Estimated by a model fitted to DFT

Calculations on a Fe_i interstitial beside Zr on the Hf site in o-HfO2 in Pca21 with surrogate HSE06 (remark: shallow levels aren't counted) yield a thermodynamic 0/-1 level above the valence band of 5.33 eV.

With surrogate HSE06, we obtain for the nearest-neighbour pair of the Li interstitial and the In-on-Ti substitution in anatase TiO2 a stabilization energy of the pair in In_Ti(+1) + Li_i(+1) → In_Ti–Li_i(+2) of 0.06 eV.

Calculations on a S_O substitution beside phosphorus replacing a silicon atom in α-quartz SiO2 with ML-HSE06 (remark: shallow levels aren't counted) yield an energy of the +1/-1 transition above the valence band top of 5.55 eV.

Calculations on Sn-site Fe with an adjacent Sn vacancy in the -4 charge state in SnO2 in P42/mnm (rutile) with surrogate r2SCAN yield an energy barrier for diffusion (excluding formation) of 2.59 eV.

Calculations on the Sc_Zr-V_Zr pair in baddeleyite (ZrO2) with surrogate HSE06 yield a fixed-charge binding energy for Sc_Zr(-1) + v_Zr(0) → Sc_Zr–v_Zr(-1) of 0.22 eV.

Calculations on B replacing an Al atom next to interstitial Mn in sapphire (Al2O3) with estimated HSE06 yield a binding energy (attraction positive) for B_Al(0) + Mn_i(-1) → B_Al–Mn_i(-1) of 2.22 eV.

With ML-HSE06, we obtain for the Ti_Zn-Li_i pair in zinc-blende ZnS a E_B (neutral) of 0.76 eV.

With estimated HSE06, we obtain for interstitial N next to interstitial Na in silicon a binding energy associated with N_i(+1) + Na_i(+1) → N_i–Na_i(+2) of 0.16 eV.

Calculations on substitutional selenium on the silicon sublattice paired with a cobalt atom at an interstitial site in 4H-SiC in P63mc with ML-HSE06 yield a binding energy (positive if they attract) (Se_Si(0) + Co_i(0) → Se_Si–Co_i(0)) of 0.91 eV.

With ML-predicted HSE06, we obtain for Nb on Mo's site next to a vacancy of Mo in 2H-MoS2 (remark: shallow levels aren't counted) a transition level for -2/-3 relative to the VBM of 1.21 eV.

With ML-estimated HSE06, we obtain for the Ca_In-F_i pair in zinc-blende InP a binding energy (positive if they attract) (Fermi level at the conduction band's bottom) of 0.04 eV.

With ML-predicted r2SCAN, we obtain for mobile interstitial W with charge +2 in rhombohedral LiTaO3 a diffusion barrier of 2.29 eV.

With surrogate HSE06, we obtain for the B_N substitutional defect and interstitial Ni side by side in h-BN in P63/mmc a binding energy in the neutral charge state of 2.71 eV.

With ML-predicted HSE06, we obtain for the complex formed by a substitutional vanadium impurity and a substitutional tin impurity in diamond-cubic Ge in Fd-3m, #227 a pair binding energy for neutral pair from neutral constituents (positive = bound) of 0.17 eV.

Calculations on a nearest-neighbor pair of substitutional In on the Hf sublattice and a Ge_Zr substitution in HfZrO4 in Pc (an ordered alloy) with ML-predicted HSE06 (remark: shallow levels aren't counted) yield a transition level above valence band (0/-1) of 0.87 eV.

With ML-predicted HSE06, we obtain for an empty N lattice site in the first coordination shell of an interstitial Li atom in w-AlN a complex binding energy, v_N(-2) + Li_i(+1) + e⁻ → v_N–Li_i(-2) of 2.91 eV.

Calculations on a nearest-neighbor pair of substitutional Sr on the Zn sublattice and a Sn_Zn substitution in wurtzite ZnO with surrogate HSE06 yield an association energy for Sn_Zn(+1) + Sr_Zn(0) → Sn_Zn–Sr_Zn(+1) of -0.03 eV.

Calculations on Fe on Ga's site next to interstitial Cr in wurtzite GaN in P63mc with ML-HSE06 (remark: shallow levels aren't counted) yield a E_C − ε(+1/0) of 0.92 eV.

Calculations on Li_Ga + V_Ga complex carrying total charge -5 in GaAs (zinc-blende) with ML-predicted r2SCAN yield a migration energy of 1.77 eV.

With estimated r2SCAN, we obtain for Ta-site Ba with an adjacent Ta vacancy in TaN in P-6m2 (WC-type) a kinetic barrier to long-range diffusion of 4.51 eV.

Calculations on the P_Si-Mn_i pair in hafnon, HfSiO4 with ML-estimated HSE06 (remark: shallow levels aren't counted) yield a thermodynamic +4/+3 level above the valence band of 1.28 eV.